# Properties predicted by machine learning

[ML-r²SCAN] AgB3S5 (Pna21), at 300 K: kL (no isotope scattering) = 1.5 W/(m K)
[ML-r2SCAN+rVV10] orthorhombic LaZnInTe3 (#63), temperature: 300: κL (avg., isotopically pure, 300 K, r2SCAN-BTE) = 0.5 W/(m K)
[ML-r²SCAN] triclinic Li7TaO6 (#1), temperature: 300: κL (avg., isotopically pure, 300 K, r2SCAN-BTE) = 3.1 W/(m K)
[ML-r2SCAN+rVV10] orthorhombic Rb3SbTe4 (#36), temp. 300 K: kL (no isotope scattering) = 0.29 W/(m K)
[ML-r2SCAN+rVV10] triclinic Y2Sb2Te3O3 (#2), temp. 300 K: kL (no isotope scattering) = 1.9 W/(m K)
[ML-r²SCAN] monoclinic MgTi4O9 (#12), temp. 300 K: kL (no isotope scattering) = 6 W/(m K)
[ML-r2SCAN+rVV10] TlGeAsO6 (P1), at 300 K: kL (no isotope scattering) = 8 W/(m K)
[ML-r²SCAN] trigonal ScAl3In4O12 (#147), temperature: 300: κL (avg., isotopically pure, 300 K, r2SCAN-BTE) = 11 W/(m K)
[ML-r²SCAN] monoclinic OsBiTe (#14), temp. 300 K: kL (no isotope scattering) = 14 W/(m K)
[ML-r2SCAN+rVV10] orthorhombic Na2ZnPo2 (#72), temperature: 300: κL (avg., isotopically pure, 300 K, r2SCAN-BTE) = 0.7 W/(m K)
[ML-r²SCAN] triclinic SnOS (#2): κL (avg., isotopically pure, 300 K, r2SCAN-BTE) = 7 W/(m K)
[ML-r2SCAN+rVV10] monoclinic Sr3TeSe2 (#9), temperature: 300: κL (avg., isotopically pure, 300 K, r2SCAN-BTE) = 1.8 W/(m K)
[ML-r²SCAN] tetragonal KAsO3 (#114), temperature: 300: κL (avg., isotopically pure, 300 K, r2SCAN-BTE) = 0.7 W/(m K)
[ML-r²SCAN] K2MoO2S2 (P21), at 300 K: kL (no isotope scattering) = 0.7 W/(m K)
[ML-r²SCAN] Ca3B2P6PbN15 (P1): κL (avg., isotopically pure, 300 K, r2SCAN-BTE) = 4 W/(m K)
[ML-r²SCAN] Cs2InGaSe4 (P3), temperature: 300: κL (avg., isotopically pure, 300 K, r2SCAN-BTE) = 0.5 W/(m K)
[ML-r2SCAN+rVV10] triclinic BiSi2Se6 (#2): κL (avg., isotopically pure, 300 K, r2SCAN-BTE) = 0.9 W/(m K)
[ML-r²SCAN] triclinic RbCrGeSe2S2 (#2), temperature: 300: κL (avg., isotopically pure, 300 K, r2SCAN-BTE) = 1.8 W/(m K)
[ML-r²SCAN] ZnInAlO4 (Cmcm): κL (avg., isotopically pure, 300 K, r2SCAN-BTE) = 17 W/(m K)
[ML-r²SCAN] BeTl4Zn2P2O13 (P-1), at 300 K: kL (no isotope scattering) = 0.6 W/(m K)
[ML-r2SCAN+rVV10] orthorhombic Ca2Y2ZrP4S10 (#63), temp. 300 K: kL (no isotope scattering) = 1.9 W/(m K)
[ML-r²SCAN] CdGa3SiP5 (C2221), temperature: 300: κL (avg., isotopically pure, 300 K, r2SCAN-BTE) = 22 W/(m K)
[ML-r²SCAN] rhombohedral Ca2La3P3O14 (#166), temp. 300 K: kL (no isotope scattering) = 1.8 W/(m K)
[ML-r²SCAN] orthorhombic ordered LiLuZn1.5Hg1.5S5 (#62), temperature: 300: κL (avg., isotopically pure, 300 K, r2SCAN-BTE) = 1.0 W/(m K)